- SbBiSe3 (#14): ML-r²SCAN bulk modulus B 15 GPa